Machine-learning estimates, not calculations

Compound & Space group & Case & Theory & Result \\
\hline
4H-silicon carbide & - & complex of copper in an interstitial position and vanadium in an interstitial position & surrogate HSE06 hybrid DFT & association energy (n-type limit, E$_F$ = E$_c$, > 0 is attractive) 1.05 eV \\
ZnO (zinc oxide) & - & Si$_\text{Zn}$–N$_\text{i}$ pair & ML-predicted HSE06 hybrid DFT & association energy (Si$_\text{Zn}^{+2}$ + N$_\text{i}^{-1}$ -> (Si$_\text{Zn}$-N$_\text{i}$)$^{+1}$, > 0 is attractive) 1.78 eV \\
Ge (germanium) & - & v$_\text{Ge}$–K$_\text{i}$ pair & surrogate HSE06 hybrid DFT & association energy (v$_\text{Ge}^{-3}$ + K$_\text{i}^{+1}$ -> (v$_\text{Ge}$-K$_\text{i}$)$^{-2}$, > 0 is attractive) 1.39 eV \\
alpha-alumina & - & Nb$_\text{Al}$–Sc$_\text{Al}$ pair & ML-HSE06 hybrid DFT & association energy (n-type limit, E$_F$ = E$_c$, > 0 is attractive) 0.74 eV \\
α-quartz SiO2 & P3221 & Sn on Si's site next to interstitial Fe & estimated HSE06 hybrid DFT & association energy (Sn$_\text{Si}^{0}$ + Fe$_\text{i}^{+2}$ -> (Sn$_\text{Si}$-Fe$_\text{i}$)$^{+2}$, > 0 is attractive) 0.35 eV \\
InGaZnO4 & P2/m & Hf on In's site next to Li on In's site, an ordered alloy & ML-estimated HSE06 hybrid DFT & association energy (Hf$_\text{In}^{+1}$ + Li$_\text{In}^{-1}$ -> (Hf$_\text{In}$-Li$_\text{In}$)$^{0}$, > 0 is attractive) 0.61 eV \\
Si2N2O & Cmc21 & Hf on Si's site next to I on O's site & ML-HSE06 hybrid DFT & association energy (Hf$_\text{Si}^{0}$ + I$_\text{O}^{-1}$ -> (Hf$_\text{Si}$-I$_\text{O}$)$^{-1}$, > 0 is attractive) 1.11 eV \\
GaN (gallium nitride) & - & As$_\text{N}$–Na$_\text{i}$ pair & ML-predicted HSE06 hybrid DFT & association energy (As$_\text{N}^{0}$ + Na$_\text{i}^{+1}$ -> (As$_\text{N}$-Na$_\text{i}$)$^{+1}$, > 0 is attractive) 0.26 eV \\
rutile titanium dioxide & P4$_2$/mnm & Cl$_\text{i}$–Fe$_\text{i}$ pair & ML-estimated HSE06 hybrid DFT & association energy (neutral pair from neutral constituents, > 0 is attractive) 0.61 eV \\
polar orthorhombic hafnium oxide & Pca2$_1$ & B$_\text{Hf}$–Cu$_\text{i}$ pair & estimated HSE06 hybrid DFT & association energy (B$_\text{Hf}^{-1}$ + Cu$_\text{i}^{+2}$ -> (B$_\text{Hf}$-Cu$_\text{i}$)$^{+1}$, > 0 is attractive) 2 eV \\
m-zirconia & - & Mn$_\text{Zr}$–O$_\text{i}$ pair & ML-predicted HSE06 hybrid DFT & association energy (Mn$_\text{Zr}^{+1}$ + O$_\text{i}^{0}$ -> (Mn$_\text{Zr}$-O$_\text{i}$)$^{+1}$, > 0 is attractive) 0.44 eV \\
cubic BN (boron nitride) & F$\bar{4}$3m & F$_\text{N}$–Cl$_\text{i}$ pair & ML-estimated HSE06 hybrid DFT & association energy (F$_\text{N}^{0}$ + Cl$_\text{i}^{0}$ -> (F$_\text{N}$-Cl$_\text{i}$)$^{0}$, > 0 is attractive) 3.15 eV \\
2H-WS2 & P63/mmc & La on W's site next to Zn on W's site & ML-estimated HSE06 hybrid DFT & association energy (La$_\text{W}^{+1}$ + Zn$_\text{W}^{0}$ -> (La$_\text{W}$-Zn$_\text{W}$)$^{+1}$, > 0 is attractive) 1.48 eV \\
zinc-blende Si$_{0.5}$Ge$_{0.5}$ & - & Al$_\text{Si}$–Al$_\text{Si}$ pair, alloy with ordered site occupancy & estimated HSE06 hybrid DFT & association energy (Al$_\text{Si}^{-1}$ + Al$_\text{Si}^{-1}$ -> (Al$_\text{Si}$-Al$_\text{Si}$)$^{-2}$, > 0 is attractive) -0.33 eV \\
rhombohedral perovskite lanthanum aluminate & - & Li$_\text{La}$–F$_\text{i}$ pair & surrogate HSE06 hybrid DFT & association energy (n-type limit, E$_F$ = E$_c$, > 0 is attractive) 0.08 eV \\
molybdenite (molybdenum disulfide) & P6$_3$/mmc & Ga$_\text{S}$–Cl$_\text{i}$ pair & estimated HSE06 hybrid DFT & association energy (neutral pair from neutral constituents, > 0 is attractive) 1.33 eV \\